Wherever a method is named below, the value is a machine-learned estimate of what it would give, not a calculation or measurement. Some random noise has been added.

The interfacial segregation energy (energy at the preferred interface site, taking the semiconductor interior as zero) obtained with estimated r2SCAN meta-GGA for Al on the Si sublattice at the interface of Yb (fcc) on SiGe(110) (remark: an idealized interface) is -1.3 eV.
[estimated r2SCAN meta-GGA] The segregation energy (best interface site versus semiconductor bulk, negative values favour pile-up) for Zn substituting for Si sitting between the Ni₃Sn₄ film and the Si(001) surface (remark: an idealized interface) is -1.6 eV.
The estimated r2SCAN meta-GGA interface segregation energy (referenced to the dopant inside the semiconductor, negative if the best interface site attracts it) for the Zn interstitial at the interface of V₃Ge on Si(001) (remark: an idealized interface) is about -0.8 eV.
This section concerns a substitutional Te atom at the junction of a-Hf₂La₂O₇ and Si(001) (remark: an idealized interface; a learned potential made the glass), whose energy of segregation (dopant at the optimal interface site minus dopant in the semiconductor) in estimated r2SCAN meta-GGA is -0.4 eV.
